Task: estimate the ML-HSE result for Mg(BAs₄N₄)₂·2H₂O [#122].
Answer: estimated band gap Eg 3.05 eV

Q: What does ML-HSE give for Ba₂AgAlS₄ [#14]?
A: The estimated band gap Eg is 3.30 eV.

Q: What does ML-HSE give for Mn₂HfS₄ [#91]?
A: The estimated band gap Eg is 1.51 eV.

Task: estimate the ML-GW (G0W0 from r2SCAN) result for Cs2Se [Fm-3m].
Answer: estimated band gap Eg 3.63 eV

Q: What does ML-DD-RSH-CAM give for CsCaBeSi₂O₆F [#19]?
A: The estimated band gap Eg is 9.67 eV.

Q: What does ML-HSE06 with spin-orbit coupling give for KLu2CuS4 [Cmcm]?
A: The estimated band gap Eg is 1.95 eV.

Task: estimate the ML-HSE result for C12H9I2N3Pb [Cc].
Answer: estimated band gap Eg 2.56 eV

Task: estimate the ML-HSE result for KAg₁₃P₆S₂₁O [#198].
Answer: estimated band gap Eg 2.55 eV